Surrogate-model predictions

formula	functional	remark	work of separation [J/m²]
Ni(111) on BaSO4(100) (baryte structure)	estimated r2SCAN+rVV10	this method failed a lab check: a work of adhesion's change between two substrates	0.6
HfSi2(010) grown on Nb6C5(021)	estimated r2SCAN+rVV10	-	3.2
TaN(10-10) (P-62m) grown on ZnTiO3(0001)	estimated r2SCAN+rVV10	this method failed a lab check: work of separation	2.8
MnAs(10-10) grown on PbF2(111)	estimated r2SCAN+rVV10	this method failed a lab check: work of separation	0.6
Be(0001) on AlF3(10−10) (rhombohedral trifluoride structure)	estimated r2SCAN+rVV10	this method failed a lab check: a work of adhesion's change between two substrates	0.5
SiO2(110) (I-42d) grown on GaF3(01-12)	estimated r2SCAN+rVV10	-	2.7
CuCl(100) grown on BaF2(111)	estimated r2SCAN+rVV10	-	0.4
OsP2(101) grown on Pb2ZrTiO6(110) [perovskite (100)]	estimated r2SCAN+rVV10	-	1.4
P4/mmm BaNb7O9(001) on P-43m Cu3TaTe4(100)	estimated r2SCAN+rVV10	this method failed a lab check: work of separation	1
Fm-3m Pd(100) on Pa-3 MgTe2(100)	estimated r2SCAN+rVV10	this method failed a lab check: work of separation	2.1
HfSe2(0001) grown on Sr3GaN3(0001)	estimated r2SCAN+rVV10	-	0.5
CuInTe2(110) grown on SrS(100)	estimated r2SCAN+rVV10	-	0.4
Nb4N5(100) grown on Re(10-10)	estimated r2SCAN+rVV10	-	3.3
SrPd2(100) grown on CoSi2(111)	estimated r2SCAN+rVV10	-	2.6
Fm-3m Co(110) on Pm-3m HoHg(110)	estimated r2SCAN+rVV10	-	3
TiAl(101) grown on GaF3(0001)	estimated r2SCAN+rVV10	this method failed a lab check: work of separation	2.5
Hf3Al3C5(0001) grown on Co2MnSn(111)	estimated r2SCAN+rVV10	-	4
Pm-3m AuZn(111) on Pm-3m RbCaF3(100)	estimated r2SCAN+rVV10	this method failed a lab check: work of separation	0.6
NiCl2(0001) grown on tetragonal HfO2(101)	estimated r2SCAN+rVV10	-	0.4
BaNb2O6(001) grown on AlNbO4(001)	estimated r2SCAN+rVV10	-	0.7
YCo5(0001) grown on LaNi2(111)	estimated r2SCAN+rVV10	-	3.7
TbN(100) grown on InP(110)	estimated r2SCAN+rVV10	-	0.8
LaYO3(001) grown on CuGaSe2(101)	estimated r2SCAN+rVV10	-	1.3
Fm-3m ZrB12(100) on R-3m CaCN2(01-12)	estimated r2SCAN+rVV10	this method failed a lab check: work of separation	1.2
Ti-terminated CaTiO3(010) (orthorhombic perovskite type)–AgMg(110) interface	estimated r2SCAN+rVV10	this method failed a lab check: a work of adhesion's change between two substrates	1.2
Im-3m V(110) on Pnma SrCaGe(001)	estimated r2SCAN+rVV10	this method failed a lab check: work of separation	2
P-3m1 Mg3Sb2(0001) on Fm-3m AgBr(110)	estimated r2SCAN+rVV10	-	1
YSi(111) grown on Rh(110)	estimated r2SCAN+rVV10	-	4.1
ScSi(001) grown on Ni3N(11-21)	estimated r2SCAN+rVV10	-	3.6
tetragonal YSi2(101) grown on HfH2(112)	estimated r2SCAN+rVV10	-	2
LaSe(100) grown on TiSe(10-10)	estimated r2SCAN+rVV10	-	0.9
Nb4O5(100) grown on AgCuS(110)	estimated r2SCAN+rVV10	this method failed a lab check: work of separation	2